Estimates, from a fitted model

For the model, Cu2GeSe2.11S0.89 gets an ML-estimated band gap of 1.11 electron-volts.
For the model, Cd0.5Hg0.5S0.54Se0.46 gets an ML-estimated band gap of 0.84 electron-volts.
For the model, MnTe1.7S0.3 gets an ML-estimated band gap of 0.03 electron-volts.
For the model, ScP3(SbO4)6 gets an ML-estimated band gap of 3.91 electron-volts.
For the model, BaTi3CoMoO10 gets an ML-estimated band gap of 0.73 electron-volts.
For the model, CuO0.91As0.09 gets an ML-estimated band gap of 1.35 electron-volts.
For the model, Ba3Sb2S6 gets an ML-estimated band gap of 2.37 electron-volts.
For the model, Hf0.5Ti1.5ZnP2O10 gets an ML-estimated band gap of 3.00 electron-volts.